Estimated by a model fitted to DFT

## Cmcm BaZnOS(010) on Fm-3m Rb2O(111)
estimated r2SCAN+rVV10 results
work per unit area to separate the interface into two free surfaces: 0.28 J m⁻²